Compound	Symmetry	Theory	Elastic stiffness constant C11 [GPa]
Sc3Co4Cu	#166	ML-r²SCAN	188
YRhPtSi2	#129	ML-r²SCAN	271
Sc5V3Se2S9	#13	ML-r²SCAN	135
Sr2Ag3InSb4	P-4m2	ML-r2SCAN+rVV10	71
Ba3La2Al6Zn10Cu4Pd10	R-3m	ML-r²SCAN	137
Mg5As5Ga2	#12	ML-r²SCAN	100
CaGe(GdO3)2	#148	ML-r²SCAN	289
BaV6Ga3Si12	P3m1	ML-r²SCAN	276
Hf5Mn4P4	#87	ML-r²SCAN	261
Cs3RbBa8U4O20	#71	ML-r2SCAN+U	135
Sr2CdHfSe5	#36	ML-r2SCAN+rVV10	102
Ca2RhAuO	#123	ML-r²SCAN	140
ZnPt3	#139	ML-r²SCAN	298
Ba6Se5	#12	ML-r2SCAN+rVV10	60
NiIrGe	Fdd2	ML-r²SCAN	326
Y2RhIrTl	Imm2	ML-r²SCAN	161
Ca2P3I	#82	ML-r²SCAN	72
Lu2Cu3GaO6	#193	ML-r2SCAN+U	208
Ce3Pm2HgAs3Se4	C2	ML-r²SCAN	110
CuNi2(AsO4)2	#6	ML-r2SCAN+U	173
GaHf4O3	#194	ML-r²SCAN	332
C12H10I3Pt2Sb	#2	ML-r2SCAN+rVV10	35
Np(P2Te6)2	#88	ML-r²SCAN	29
LaTiCo4Al2	#25	ML-r²SCAN	176